# Estimates from a network trained on simulations for materials that may not exist (not first-principles results)

Cs3Sr4UAlInSe11 (P1), at 300 K by ML-r²SCAN+rVV10 => 50% thermal conductivity accumulation frequency 22.7 cm^-1
Co₂O₉Sr₃W (No. 186), 300 K by ML-r²SCAN+U => 50% thermal conductivity accumulation frequency 67.8 cm^-1
CoF₆Sr₂ (No. 64), 300 K by ML-r²SCAN+U => 50% thermal conductivity accumulation frequency 52.6 cm^-1
BaGa₂Li₂MgS₂Se₄ (No. 9), 300 K by ML-r²SCAN+rVV10 => 50% thermal conductivity accumulation frequency 33.0 cm^-1
Ag₂O₇Te₃ (No. 2), 300 K by ML-r2SCAN => 50% thermal conductivity accumulation frequency 29.5 cm^-1
B₈Ho₂O₁₆Sn (No. 14), 300 K by ML-r2SCAN => 50% thermal conductivity accumulation frequency 58.0 cm^-1
Ag₃C₄NaO₁₂Zn₂ (No. 2), 300 K by ML-r2SCAN => 50% thermal conductivity accumulation frequency 43.4 cm^-1
Sr3LaPbCrO8 (Amm2), at 300 K by ML-r²SCAN+U => 50% thermal conductivity accumulation frequency 52.9 cm^-1
barium aluminate (BaAl₂O₄) (No. 63), 300 K by ML-r2SCAN => 50% thermal conductivity accumulation frequency 82.2 cm^-1
IrO₆PdSr (No. 163), 300 K by ML-r2SCAN => 50% thermal conductivity accumulation frequency 64.7 cm^-1
K5La4Pt4O16F (I-4), at 300 K by ML-r2SCAN => 50% thermal conductivity accumulation frequency 43.0 cm^-1
TbSnSb3Se8 (P21/m), at 300 K by ML-r²SCAN+rVV10 => 50% thermal conductivity accumulation frequency 27.1 cm^-1
BaLi2Al2Ga4O11 (P1), at 300 K by ML-r2SCAN => 50% thermal conductivity accumulation frequency 47.5 cm^-1
LaWN3 (R3c), at 300 K by ML-r2SCAN => 50% thermal conductivity accumulation frequency 75.0 cm^-1
FGeO₄V (No. 62), 300 K by ML-r2SCAN => 50% thermal conductivity accumulation frequency 74.3 cm^-1
F₆TaTl (No. 148), 300 K by ML-r²SCAN+U => 50% thermal conductivity accumulation frequency 41.8 cm^-1
AlAs₂AuCs₂ (No. 72), 300 K by ML-r²SCAN+rVV10 => 50% thermal conductivity accumulation frequency 29.5 cm^-1
CoIrO₆Sr₃ (No. 15), 300 K by ML-r²SCAN+U => 50% thermal conductivity accumulation frequency 55.0 cm^-1
BaCeO₆SrZr (No. 2), 300 K by ML-r2SCAN => 50% thermal conductivity accumulation frequency 59.4 cm^-1
CO₅Ru (No. 15), 300 K by ML-r2SCAN => 50% thermal conductivity accumulation frequency 77.9 cm^-1
AsFMgSr (No. 60), 300 K by ML-r2SCAN => 50% thermal conductivity accumulation frequency 60.2 cm^-1
NdSbO4 (C2/c), at 300 K by ML-r2SCAN => 50% thermal conductivity accumulation frequency 63.6 cm^-1
GaIn₃Sb₄ (No. 215), 300 K by ML-r²SCAN+rVV10 => 50% thermal conductivity accumulation frequency 30.9 cm^-1
HgP₂Se₈Sn (No. 147), 300 K by ML-r²SCAN+rVV10 => 50% thermal conductivity accumulation frequency 26.5 cm^-1